{"compound": "Hg3ZnTe4", "space_group": "C2", "method": "ML-r2SCAN and r2SCAN+rVV10", "ε_inf": 12.5}
{"compound": "Ca2RaO3", "space_group": "P-3m1", "method": "ML-HSE", "ε_inf": 3.64}
{"compound": "MnSrBaTe3", "space_group": "Pnma", "method": "ML-r²SCAN", "r2SCAN electronic dielectric constant": 6.18}
{"compound": "Cd3MgS4", "space_group": "P-43m", "method": "ML-r²SCAN", "r2SCAN electronic dielectric constant": 4.95}
{"compound": "SrMg3GeN4", "space_group": "P42/m", "method": "ML-r²SCAN", "r2SCAN electronic dielectric constant": 4.97}
{"compound": "InScBa2Se5", "space_group": "Cmc21", "method": "ML-r2SCAN and r2SCAN+rVV10", "ε_inf": 6.42}
{"compound": "In3Ta2SbO10", "space_group": "P-3m1", "method": "ML-HSE", "ε_inf": 5.32}
{"compound": "Mg3Y6K2N2O16", "space_group": "P213", "method": "ML-HSE", "ε_inf": 3.19}
{"compound": "Be4Mg6TeSe6S3", "space_group": "I-42m", "method": "ML-r²SCAN", "r2SCAN electronic dielectric constant": 4.69}
{"compound": "TlNaCs2Sb2", "space_group": "Ibam", "method": "ML-r²SCAN", "ε_inf": 8.4}
{"compound": "SrNi2As2O8", "space_group": "R-3", "method": "ML-r2SCAN+U and HSE06", "ε_inf": 3.38}
{"compound": "SmBO3", "space_group": "P-1", "method": "ML-HSE", "ε_inf": 3.27}
{"compound": "olivine-type calcium thiosilicate", "method": "ML-r²SCAN", "r2SCAN electronic dielectric constant": 4.08}
{"compound": "MgSr5S6", "space_group": "C2/m", "method": "ML-r2SCAN and r2SCAN+rVV10", "ε_inf": 4.50}
{"compound": "Ho3NSe3", "space_group": "C2/c", "method": "ML-HSE", "ε_inf": 6.52}
{"compound": "GeBi2Te2S2", "space_group": "P21", "method": "ML-r²SCAN", "ε_inf": 17.3}
{"compound": "AgCoS2", "space_group": "P63/mmc", "method": "ML-r²SCAN", "ε_inf": 12.3}
{"compound": "Ca2Te2AsP", "space_group": "I-42d", "method": "ML-HSE", "ε_inf": 10.4}
{"compound": "MnFeO3", "space_group": "R-3", "method": "ML-r2SCAN+U and HSE06", "ε_inf": 7.36}
{"compound": "LiCsSi2O5", "space_group": "P21", "method": "ML-r2SCANh", "ε_inf": 2.43}
{"compound": "mercuric fluoride", "space_group": "Fm-3m", "method": "ML-r²SCAN", "ε_inf": 3.46}
{"compound": "SnAl4S8", "space_group": "R3m", "method": "ML-HSEsol", "ε_inf": 5.79}
{"compound": "Ca3Ge2P4", "space_group": "P21/c", "method": "ML-HSE", "ε_inf": 8.8}
{"compound": "melilite-type Be2Er2SiO7", "method": "ML-HSE", "ε_inf": 3.29}